Ta(111) contact to 1L-antimonene by ML-r²SCAN+rVV10 -> rigid work of separation 5.26 J/m2